Estimated by a model fitted to DFT

With surrogate HSE06, we obtain for a F_i interstitial beside magnesium substituting for carbon in 3C-SiC a pair binding energy (Mg_C(-1) + F_i(-1) → Mg_C–F_i(-2)) of 0.87 eV.
Calculations on Ga replacing a B atom beside a F atom occupying a N site in cubic BN with ML-predicted HSE06 yield a binding energy in the neutral charge state of 1.71 eV.